Estimated by a model fitted to DFT

When the OsO2 (101) (rutile structure)/Tl (0001) interface is calculated with ML-estimated r2SCAN+rVV10 (remark: this method has passed no lab check, and failed one on pairs that react), the separation work is 1.08 J/m^2.

When ScS (100) on Cu3Ge (001) is calculated with ML-estimated r2SCAN+rVV10, the ideal work of separation (W_sep) is 1.39 J/m^2.

When the Li2CO3 (001) (zabuyelite structure)/Hf (0001) interface is calculated with ML-estimated r2SCAN+rVV10 (remark: this method failed a lab check: a work of adhesion's change between two substrates), the separation work is 0.48 J/m^2.

When Ru4Si3 (001) on Ag3Sn (100) is calculated with ML-estimated r2SCAN+rVV10, the ideal work of separation (W_sep) is 2.43 J/m^2.

We ran ML-estimated r2SCAN+rVV10 on Nb5Si3 (101) on V2GaC (0001) and found that its ideal work of separation (W_sep) is 4.65 J/m^2.

We ran ML-estimated r2SCAN+rVV10 on SmRh (110) on Fe2B (101) and found that its ideal work of separation (W_sep) is 3.37 J/m^2.

We ran ML-estimated r2SCAN+rVV10 on Pm-3m LaPd3(100) on Fm-3m Ir(100) and found that its ideal work of separation (W_sep) is 4.46 J/m^2.

When TiO2 (101) [P42/mnm] on B6O (10-11) is calculated with ML-estimated r2SCAN+rVV10, the ideal work of separation (W_sep) is 3.44 J/m^2.

When Mo (110) on KErTe2 (10-14) is calculated with ML-estimated r2SCAN+rVV10 (remark: this method failed a lab check: work of separation), the ideal work of separation (W_sep) is 1.6 J/m^2.

When the Ni2B (101) (CuAl2 structure)/Re (0001) interface is calculated with ML-estimated r2SCAN+rVV10 (remark: this method has passed no lab check, and failed one on pairs that react), the separation work is 5.17 J/m^2.

When Im-3m Ta(111) on Pnma Fe3C(010) is calculated with ML-estimated r2SCAN+rVV10, the ideal work of separation (W_sep) is 4.86 J/m^2.

When Fm-3m VN(100) on P6/mmm YSi2(11-20) is calculated with ML-estimated r2SCAN+rVV10, the ideal work of separation (W_sep) is 1.24 J/m^2.

When CsCl (100) on SrO (100) is calculated with ML-estimated r2SCAN+rVV10, the ideal work of separation (W_sep) is 0.3 J/m^2.

We ran ML-estimated r2SCAN+rVV10 on the MoO2 (100) (tugarinovite structure)/Tl (0001) interface (remark: this method has passed no lab check, and failed one on pairs that react) and found that its separation work is 0.74 J/m^2.

We ran ML-estimated r2SCAN+rVV10 on monoclinic MoO2 (10-1) on Hf2S (0001) and found that its ideal work of separation (W_sep) is 4.55 J/m^2.

We ran ML-estimated r2SCAN+rVV10 on TmAu (100) on Ba4Sb2O (001) (remark: this method failed a lab check: work of separation) and found that its ideal work of separation (W_sep) is 1.17 J/m^2.

We ran ML-estimated r2SCAN+rVV10 on Co2MnSi (110) on VFeSb (100) (remark: this method failed a lab check: work of separation) and found that its ideal work of separation (W_sep) is 3.1 J/m^2.

We ran ML-estimated r2SCAN+rVV10 on LaRu2 (100) on CaCN2 (01-12) (remark: this method failed a lab check: work of separation) and found that its ideal work of separation (W_sep) is 0.98 J/m^2.

We ran ML-estimated r2SCAN+rVV10 on Ti2AlN (0001) on ScGe (010) and found that its ideal work of separation (W_sep) is 3.03 J/m^2.

We ran ML-estimated r2SCAN+rVV10 on Ba3Nb2O8 (01-12) on BaO (100) and found that its ideal work of separation (W_sep) is 0.61 J/m^2.

When K (111) on Ru (0001) is calculated with ML-estimated r2SCAN+rVV10, the ideal work of separation (W_sep) is 1.3 J/m^2.

We ran ML-estimated r2SCAN+rVV10 on CsN3 (112) on Hf2N2S (0001) and found that its ideal work of separation (W_sep) is 0.66 J/m^2.

When Nb (100) on TiSi2 (010) [Cmcm] is calculated with ML-estimated r2SCAN+rVV10, the ideal work of separation (W_sep) is 4.47 J/m^2.

We ran ML-estimated r2SCAN+rVV10 on Ni3Si (111) on CuGaS2 (101) (remark: this method failed a lab check: work of separation) and found that its ideal work of separation (W_sep) is 1.55 J/m^2.

When NiPS3 (001) on Ba3V2O8 (0001) is calculated with ML-estimated r2SCAN+rVV10, the ideal work of separation (W_sep) is 0.39 J/m^2.

We ran ML-estimated r2SCAN+rVV10 on Rh (111) on Pt2Si (100) and found that its ideal work of separation (W_sep) is 4 J/m^2.

When TiRe (111) on Bi4Te3 (10-14) is calculated with ML-estimated r2SCAN+rVV10 (remark: this method failed a lab check: work of separation), the ideal work of separation (W_sep) is 3.02 J/m^2.

When Rh2P (100) on MnAl (001) is calculated with ML-estimated r2SCAN+rVV10, the ideal work of separation (W_sep) is 5.64 J/m^2.

When R-3m KYS2(10-14) on I-42d AgInSe2(110) is calculated with ML-estimated r2SCAN+rVV10, the ideal work of separation (W_sep) is 0.52 J/m^2.

We ran ML-estimated r2SCAN+rVV10 on TaNi2 (001) on hexagonal MoS2 (0001) (remark: this method failed a lab check: work of separation) and found that its ideal work of separation (W_sep) is 1.6 J/m^2.

When Pb(001) on Ta-ended TaN(10−12) (tungsten carbide structure) is calculated with ML-estimated r2SCAN+rVV10 (remark: this method has passed no lab check, and failed one on pairs that react), the separation work is 2.32 J/m^2.

We ran ML-estimated r2SCAN+rVV10 on NdZn (110) on Li (100) and found that its ideal work of separation (W_sep) is 1.35 J/m^2.